# Neural-network predictions for materials that may not exist (not simulated directly)

## amorphous La58Al24Si18 oxide
ML-DFT-r2SCAN results
remark: a learned potential made the glass
formation energy per atom: -3.45 eV per atom

## melt-quenched amorphous Hf-Si-P-O (cation ratio Hf:Si:P = 52:39:9)
ML-r2SCAN+rVV10 results
remark: a learned potential made the glass
density ρ: 5.68 g/cm3

## rhombohedral barium titanate (11-20) on top of rhombohedral copper gallium oxide (01-12)
ML-r2SCAN+rVV10 results
remark: this method failed a lab check
interfacial work of separation: 1.05 J m⁻²

## CaGa3Pd4Sr2 in Pmmm
ML-DFT-r2SCAN results
modulus of rigidity (G): 21.4 GPa

## CrF6Rb in Pnma
ML-r2SCAN+U and HSE06 results
electronic part of the relative permittivity (ε_el): 2.31

## O3W in P21/c, K_i
an ML model of the study of a defect (r2SCAN, against HSE06's band edges) results
remark: further charges may be stable
E_f(defect) at E_F = (E_V + E_C)/2 for the most favorable chemical potentials: -0.05 eV

## CuS7Sc3Si in P63, Hf_Sc
ML-r2SCAN with HSE06 band edges results
remark: further charges may be stable
(+/0) charge transition level above the VBM: 2.19 eV

## largely disordered Mg3Ba in contact with amorphous alumina
ML-DFT-r2SCAN results
remark: a learned potential made the glass; this method failed a lab check
effective workfunction Φ_eff: 3.15 eV

## GaPSb (Sb fraction 0.4375)/InAlAs (In fraction 0.3125) interface, strained to InAs0.625Sb0.375 (001)
ML-HSE06 + SOC results
remark: this method failed a lab check
VBO (GaP0.5625Sb0.4375 relative to In0.3125Al0.6875As): 0.49 eV

## crystalline Nb3AlN4 in contact with amorphous hafnium silicate
ML-DFT-r2SCAN results
remark: a learned potential made the glass
work of adhesion W_ad for rigid separation: 1.48 J m⁻²

## B2S6Sr3 in C2/c, Tb_Sr
ML-r2SCAN with HSE06 band edges results
remark: further charges may be stable; 4f levels left out
(+/0) charge transition level above the VBM: 2.62 eV

## Ga3N3Sc4Y2 in Cmmm
ML-DFT-r2SCAN results
bulk modulus B: 113 GPa

## CoGe4 in I4/mmm
ML-DFT-r2SCAN results
predicted band gap: 0.00 eV

## amorphous SiO2/HfO2 stack with an oxide layer whose cations are 50% lutetium and 50% aluminum
ML-DFT-r2SCAN results
remark: a learned potential made the glass; this method failed a lab check; the HfO2 is largely crystalline
threshold voltage shift: -0.090 V

## bilayer HfBr2
ML-r2SCAN+rVV10 results
remark: this method failed a lab check
work of adhesion: 0.255 J m⁻²

## CdSTe (Te fraction 0.375)/AlAsSb (Sb fraction 0.75) interface, strained to ZnTe (001)
ML-HSE06 + SOC results
remark: this method failed a lab check
VBO (CdS0.625Te0.375 relative to AlAs0.25Sb0.75): -0.74 eV